Machine-learning estimates for possibly hypothetical materials (not simulated directly):

ML-r2SCAN meta-GGA run on amorphous B51Al22Si18Ca9 oxide (remark: a learned potential made the glass) finished: εs = 5.16
ML-r2SCAN meta-GGA run on amorphous P59Si41 oxynitride with 42% N (remark: a learned potential made the glass) finished: εs = 5.82
ML-r2SCAN meta-GGA run on a-GeTeSeS (atomic ratio Ge:Te:Se:S = 16:12:50:22) (remark: a learned potential made the glass) finished: εs = 9.1
ML-r2SCAN meta-GGA run on a-Hf–Si–Ti–O (15 at.% Hf, 11.7 at.% Si, 6.7 at.% Ti and 66.7 at.% O) (remark: a learned potential made the glass) finished: εs = 12.4
ML-r2SCAN meta-GGA run on amorphous B74Na15P11 oxide (remark: a learned potential made the glass) finished: εs = 4.62
ML-r2SCAN meta-GGA run on a-Hf–Ba–O (31.5 at.% Hf, 2.7 at.% Ba and 65.8 at.% O) (remark: a learned potential made the glass) finished: εs = 18.2
ML-r2SCAN meta-GGA run on a-Hf–Ta–Si–O (22.3 at.% Hf, 6.1 at.% Ta, 3.9 at.% Si and 67.7 at.% O) (remark: a learned potential made the glass) finished: εs = 16.4
ML-r2SCAN meta-GGA run on a-Al–Si–Sr–O (26.1 at.% Al, 9 at.% Si, 3.9 at.% Sr and 61 at.% O) (remark: a learned potential made the glass) finished: εs = 7.7
ML-r2SCAN meta-GGA run on a-Zr–Lu–O–N (26.1 at.% Zr, 14.7 at.% Lu, 29.6 at.% O and 29.6 at.% N) (remark: a learned potential made the glass) finished: εs = 25.1
ML-r2SCAN meta-GGA run on a-Al–Ge–La–O (23 at.% Al, 8.4 at.% Ge, 6.9 at.% La and 61.7 at.% O) (remark: a learned potential made the glass) finished: εs = 11.4
ML-r2SCAN meta-GGA run on a-CaSiNH (atomic ratio Ca:Si:N:H = 17:15:51:17, 2.639 g/cm3) (remark: a learned potential made the glass) finished: εs = 9.9
ML-r2SCAN meta-GGA run on a-Ti–Bi–Pb–Si–O (23.3 at.% Ti, 6.1 at.% Bi, 4.3 at.% Pb, 2.1 at.% Si and 64.2 at.% O) (remark: a learned potential made the glass) finished: εs = 27.9
ML-r2SCAN meta-GGA run on a-Ge–In–O (25.2 at.% Ge, 9.8 at.% In and 65 at.% O) (remark: a learned potential made the glass) finished: εs = 9.4
ML-r2SCAN meta-GGA run on a-Zr–Si–La–O (22.8 at.% Zr, 7.5 at.% Si, 3.7 at.% La and 66 at.% O) (remark: a learned potential made the glass) finished: εs = 18.6
ML-r2SCAN meta-GGA run on a-TiH (atomic ratio Ti:H = 56:44, 1.848 g/cm3) (remark: a learned potential made the glass) finished: εs = 14.5
ML-r2SCAN meta-GGA run on a-Si–Ti–O (29 at.% Si, 4.3 at.% Ti and 66.7 at.% O) (remark: a learned potential made the glass) finished: εs = 4.46
ML-r2SCAN meta-GGA run on a-P–Ba–La–O (20 at.% P, 9.5 at.% Ba, 4.4 at.% La and 66.1 at.% O) (remark: a learned potential made the glass) finished: εs = 9.4
ML-r2SCAN meta-GGA run on amorphous La37Ti32Hf31 oxide (remark: a learned potential made the glass) finished: εs = 22.9
ML-r2SCAN meta-GGA run on a-Zr–Si–La–O (22.3 at.% Zr, 8.8 at.% Si, 2.7 at.% La and 66.2 at.% O) (remark: a learned potential made the glass) finished: εs = 17.4
ML-r2SCAN meta-GGA run on a-GeTeS (atomic ratio Ge:Te:S = 37:8:55) (remark: a learned potential made the glass) finished: εs = 9.3
ML-r2SCAN meta-GGA run on a-BiAsTe (atomic ratio Bi:As:Te = 19:15:66) (remark: a learned potential made the glass) finished: εs = 34.6
ML-r2SCAN meta-GGA run on amorphous Ti66Ge34 oxide (remark: a learned potential made the glass) finished: εs = 17.4
ML-r2SCAN meta-GGA run on a-Ti–La–Al–O (23 at.% Ti, 6.4 at.% La, 6 at.% Al and 64.6 at.% O) (remark: a learned potential made the glass) finished: εs = 24.7
ML-r2SCAN meta-GGA run on a-Hf–Lu–Zr–Si–O (28.1 at.% Hf, 3.4 at.% Lu, 1 at.% Zr, 1.4 at.% Si and 66.1 at.% O) (remark: a learned potential made the glass) finished: εs = 18.1